Machine-learning estimates for real and hypothetical materials (not first-principles results).

ML-r2SCAN+rVV10 gives the Td-WTe₂/1L-SnSe₂ junction a work per unit area to rigidly separate the interface of 0.25 J m⁻².